Surrogate-model predictions

At the ML-r2SCAN+rVV10 level, Fm-3m Ni(111) on Cmcm TaB(010) shows a work per unit area to separate the interface into two free surfaces of 5.16 J m⁻².